Calculated results with some random noise added

approximate r2SCAN predicts that Au migration by the interstitial mechanism in Al2O3 in R-3c (corundum, charge -1) (remark: In r2SCAN a form with the displaced host atom further from the guest, or the host further rearranged, lies up to 0.1 eV below the lowest compact form) has a diffusion barrier (in all three dimensions) of 0.82 eV.
approximate HSE06 predicts that a carbon atom occupying a nitrogen site next to carbon at a nitrogen site in β-Si3N4 has a (0/-2) level measured from the valence band maximum of 3.34 eV.